Estimates, from a fitted model

We take the ML-estimated second-order elastic constant C44 of CePt<sub>3</sub> to be 66 gigapascals.
Cd<sub>0.98</sub>Ca<sub>0.02</sub>F<sub>2</sub> / ML-estimated C44 / 18.0 GPa